Predictions of a model fitted to DFT

Compound & Space group & System & Method & Remark & Result \\
\hline
cubic N4 Th1 Y3 & Pm$\bar{3}$m, no. 221 & - & ML-r2SCAN & - & intraband plasma frequency 4.55 eV \\
hexagonal Ag1 Sn1 Ti6 & P$\bar{6}$m2, no. 187 & - & ML-r2SCAN & - & estimated energy gap 0.00 eV \\
ML SnS$_2$/Ti$_2$CCl$_2$ interface & - & - & ML-r2SCAN+rVV10 with HSE06 band edges & this method failed a lab check & n-type SBH 0.25 eV \\
triclinic C$_5$H$_{10}$N$_7$NaO$_2$ & P$\bar{1}$, no. 2 & - & ML-r2SCAN+rVV10 & - & formation energy from the elements -0.33 eV per atom \\
β-Al1.25In0.25Ga0.5O3/β-Al1.5Ga0.5O3 on β-Ga2O3(010) & - & - & an ML model of a dielectric-dependent hybrid with spin–orbit coupling & this method failed a lab check & electron barrier from β-Al$_{1.25}$In$_{0.25}$Ga$_{0.5}$O$_3$ into β-Al$_{1.5}$Ga$_{0.5}$O$_3$ 0.72 eV \\
a-Si$_{0.98}$Sc$_{0.02}$O$_{1.374}$N$_{0.41}$ & - & - & ML-r2SCAN & a learned potential made the glass & estimated band gap including tail states 3.59 eV \\
Pm-3m ScRh3(100) on Cmc21 SrBi2Ta2O9(100) & - & - & ML-r2SCAN+rVV10 with HSE06 band edges & this method failed a lab check & n-type SBH 0.78 eV \\
ML PdS$_2$/Zn(0001) interface & - & - & ML-r2SCAN+rVV10 & - & unrelaxed work of adhesion 0.48 J/m² \\
In$_{0.625}$Ga$_{0.375}$As$_{0.5625}$P$_{0.4375}$–AlAsSb (Sb content 12.5%) heterointerface, strained to GaP (001) & - & - & ML-HSE06 with spin–orbit coupling & this method failed a lab check & hole barrier from In$_{0.625}$Ga$_{0.375}$As$_{0.5625}$P$_{0.4375}$ into AlAs$_{0.875}$Sb$_{0.125}$ 0.24 eV \\
orthorhombic Ce1 O3 Si1 & Pnma, no. 62 & (100) face & ML-RPBE & - & O adsorption energy (RPBE) -1.24 eV \\
rhombohedral Ag4 Al3 Hg2 & R3m, no. 160 & (0001) face & ML-PBEsol & - & surface formation energy 0.59 J/m² \\
Y3CBr5 & P-1 & - & ML-r2SCAN and r2SCAN+rVV10 & - & static dielectric constant ε$_0$ 10.7 \\
trigonal Al2 Er1 Ga1 O6 & P$\bar{3}$m1, no. 164 & - & ML-r2SCAN & - & ion-clamped dielectric constant (r²SCAN) 3.54 \\
monoclinic Ir1 La2 Mn1 N4 & P2$_1$, no. 4 & neutral vacant La site ($\mathrm{Va_{La}}$), in the lanthanum-rich limit & ML-r2SCAN & - & defect formation energy 5.77 eV \\
I4/mcm SrS2(112) on P42/mnm TiSe2(100) & - & - & ML-r2SCAN+rVV10 with HSE06 band edges & - & hole barrier from SrS$_2$ into TiSe$_2$ 0.25 eV \\
Sr3Al2As4 & C2/c & Mg on Al's site & ML-r2SCAN+rVV10 with HSE06 band edges & further charges may be stable & acceptor level (0/1-) above E$_v$ 0.03 eV \\